# Predictions of a model fitted to DFT for materials that may not exist (not first-principles results)

amorphous SiO<sub>2</sub>-Al<sub>2</sub>O<sub>3</sub>-B<sub>2</sub>O<sub>3</sub> (molar ratio 75:21.2:3.8) was studied in ML-r2SCAN (remark: a learned potential made the glass), where its static dielectric constant equals 4.8.
amorphous SiO<sub>2</sub>-GeO<sub>2</sub>-Al<sub>2</sub>O<sub>3</sub> (molar ratio 48.9:44.7:6.4) was studied in ML-r2SCAN (remark: a learned potential made the glass), where its static dielectric constant equals 4.8.